Every entry in this file is a machine-learned estimate of what the listed functional would return, not a calculated or measured result. Some random noise has been added.

The surrogate HSE06 data give the trap binding energy (last interstitial only, all species neutral, positive if trapped) for the complex formed when the Zr interstitial joins the MgV complex in diamond cubic Si (Fd-3m) as 3.0 eV.
The surrogate HSE06 value of the pair binding energy for neutral pair from neutral constituents (energy cost of separating the pair) for a Co interstitial neighboring a Na substitutional in Si (silicon) is about 2.4 eV.
For a cluster of two C and one Sn substituted next to a vacancy in elemental silicon (remark: all defects neutral), the surrogate HSE06 total binding energy is 2.2 eV.
Surrogate HSE06 | a pair made of substitutional Co and the Hf interstitial in diamond cubic silicon | binding energy E$_b$ for neutral defects (energy cost of separating the pair) | 2.26 eV
